Learned estimates of DFT results for real and hypothetical materials (not calculations).

ML-HSE06 run on cubic RaHg4F12 (space group Im-3m) finished: predicted E_g = 0.00 eV